## Ge2AsSe6 (space group C2/c), (001) surface
ML-r²SCAN+rVV10 results
surface energy σ: 0.19 J/m^2

## Sc4SnGeC (130) (space group #63)
ML-r²SCAN+rVV10 results
surface energy σ: 1.54 J/m^2

## SmAgSe2 (102) (space group #14)
ML-r²SCAN results
surface energy σ: 0.50 J/m^2

## ordered InSb0.125P0.875 (110) (space group #216)
ML-r²SCAN results
surface energy σ: 0.60 J/m^2

## MnFe4SiC2 (100) (space group #140)
ML-r²SCAN results
surface energy σ: 1.99 J/m^2

## Sc5AuAg4 (space group R-3m), (11-20) surface
ML-r²SCAN results
surface energy σ: 1.24 J/m^2

## Cs2Cd3Te4 (10-11) (space group #187)
ML-r²SCAN+rVV10 results
surface energy σ: 0.36 J/m^2

## YPbGe2 (010) (space group #63)
ML-LDA results
surface energy σ: 0.39 J/m^2

## SmRu2Mg2 (103) (space group #139)
ML-r²SCAN results
surface energy σ: 1.20 J/m^2

## BiRu2O5 (100) (space group #62)
ML-r²SCAN+rVV10 results
surface energy σ: 0.89 J/m^2

## LuSnO4 (010) (space group #13)
ML-r²SCAN results
surface energy σ: 1.09 J/m^2

## Cr2ZnGe (112) (space group #139)
ML-r²SCAN results
surface energy σ: 1.08 J/m^2